Machine-learning estimates, not calculations

{"compound": "Fm-3m TaC(100) on Pbcn V2C(111)", "method": "estimated r2SCAN+rVV10", "interface separation energy [J m⁻²]": 3.4}